Estimates for ideal, clean interfaces

We ran surrogate r2SCAN+rVV10 on R-3m B6As(10-11) on Fd-3m ZnGa2O4(110) and found that its interfacial work of separation is 2 J/m².
When the cubic copper(110)/monoclinic indium niobate (010) interface is calculated with surrogate r2SCAN+rVV10 (remark: this method failed a lab check: work of separation), the interfacial work of separation is 1.4 J/m².
When the rhombohedral KErTe2(10-14)/orthorhombic Ag3PSe4(010) interface is calculated with surrogate r2SCAN+rVV10, the interfacial work of separation is 0.4 J/m².
We ran surrogate r2SCAN+rVV10 on the cubic cesium(100)/cubic NbRuSb(100) interface (remark: this method failed a lab check: work of separation) and found that its interfacial work of separation is 1.1 J/m².
When titanium(0001)/rock salt-structured tantalum nitride (001) is calculated with surrogate r2SCAN+rVV10 (remark: this method has passed no lab check, and failed one on pairs that react), the interfacial work of separation is 3.7 J/m².
We ran surrogate r2SCAN+rVV10 on the cubic Ca3BiN(110)/cubic rubidium hexachlorotellurate (110) interface and found that its interfacial work of separation is 1.2 J/m².
We ran surrogate r2SCAN+rVV10 on the cubic trichromium silicide (100)/tetragonal ditantalum silicide (211) interface and found that its interfacial work of separation is 4.4 J/m².
We ran surrogate r2SCAN+rVV10 on the cubic FeNi3(111)/tungsten(111) [Im-3m] interface and found that its interfacial work of separation is 4.8 J/m².
When cerium(001)/diamond-structured carbon(110) is calculated with surrogate r2SCAN+rVV10 (remark: this method failed its lab check), the interfacial work of separation is 4.3 J/m².
When the hexagonal Hf3Al3C5(0001)/cubic ruthenium aluminide (100) interface is calculated with surrogate r2SCAN+rVV10, the interfacial work of separation is 5.1 J/m².
We ran surrogate r2SCAN+rVV10 on the tetragonal pentamolybdenum trisilicide (110)/tetragonal tantalum dioxide (100) interface and found that its interfacial work of separation is 2.1 J/m².
We ran surrogate r2SCAN+rVV10 on the tetragonal SrGa4(112)/orthorhombic Ti3B4(001) interface and found that its interfacial work of separation is 2.6 J/m².
When P-62m CaAgP(10-10) on C2/m As2Te3(001) is calculated with surrogate r2SCAN+rVV10, the interfacial work of separation is 1.1 J/m².
We ran surrogate r2SCAN+rVV10 on the cubic ThRh3(110)/orthorhombic zirconia(110) interface (remark: this method failed a lab check: work of separation) and found that its interfacial work of separation is 2 J/m².
When strontium(001)/B-terminated scandium diboride (11−21) is calculated with surrogate r2SCAN+rVV10 (remark: this method has passed no lab check, and failed one on pairs that react), the interfacial work of separation is 2.3 J/m².
We ran surrogate r2SCAN+rVV10 on P-3m1 NiTe2(0001) on Pnma SrCO3(001) (remark: this method failed a lab check: work of separation) and found that its interfacial work of separation is 0.3 J/m².
We ran surrogate r2SCAN+rVV10 on the cubic SrHg(100)/cubic scandium antimonide (100) interface and found that its interfacial work of separation is 1.2 J/m².
When Fd-3m MgCu2(110) on P63/m Ti3Se4(10-10) is calculated with surrogate r2SCAN+rVV10, the interfacial work of separation is 1.6 J/m².
We ran surrogate r2SCAN+rVV10 on cobalt(0001)/B-terminated hafnium diboride (0001) (remark: this method has passed no lab check, and failed one on pairs that react) and found that its interfacial work of separation is 5.1 J/m².
We ran surrogate r2SCAN+rVV10 on the cubic ErMg(110)/tetragonal Cr5B3(101) interface and found that its interfacial work of separation is 3.8 J/m².
We ran surrogate r2SCAN+rVV10 on C2 Ni5Ge3(100) on F-43m CdTe(110) (remark: this method failed a lab check: work of separation) and found that its interfacial work of separation is 1.3 J/m².
When the cubic thorium mononitride (111)/rhombohedral potassium nitrate (11-20) interface is calculated with surrogate r2SCAN+rVV10 (remark: this method failed a lab check: work of separation), the interfacial work of separation is 5.9 J/m².
When the tetragonal lead titanate (100)/cubic copper niobium selenide (100) interface is calculated with surrogate r2SCAN+rVV10, the interfacial work of separation is 1 J/m².
When Fm-3m ZrN(100) on Fm-3m PbSe(100) is calculated with surrogate r2SCAN+rVV10 (remark: this method failed a lab check: work of separation), the interfacial work of separation is 1 J/m².
We ran surrogate r2SCAN+rVV10 on the hexagonal nickel arsenide (10-10)/rhombohedral potassium bromate (11-20) interface (remark: this method failed a lab check: work of separation) and found that its interfacial work of separation is 0.6 J/m².
We ran surrogate r2SCAN+rVV10 on Fm-3m Pd(110) on F-43m InP(110) (remark: this method failed a lab check: work of separation) and found that its interfacial work of separation is 3 J/m².
When the tetragonal copper gallium sulfide (101)/orthorhombic InGaN2(100) [wurtzite (11-20)] interface is calculated with surrogate r2SCAN+rVV10, the interfacial work of separation is 1.1 J/m².
When I4/m Ta4N5(100) on P63/mmc Ta2AlC(0001) is calculated with surrogate r2SCAN+rVV10, the interfacial work of separation is 3.9 J/m².
We ran surrogate r2SCAN+rVV10 on platinum(001)/calcium carbonate (10−14) (remark: this method failed a lab check: a work of adhesion's change between two substrates) and found that its interfacial work of separation is 0.8 J/m².
When P-4m2 AlGaAs2(112) [zincblende (110)] on F-43m AlP(100) is calculated with surrogate r2SCAN+rVV10, the interfacial work of separation is 1.5 J/m².
When the cubic lithium bromide (100)/monoclinic zinc pyrovanadate (021) interface is calculated with surrogate r2SCAN+rVV10, the interfacial work of separation is 0.4 J/m².
When Pnnm FeAs2(010) on R-3c InF3(0001) is calculated with surrogate r2SCAN+rVV10, the interfacial work of separation is 0.3 J/m².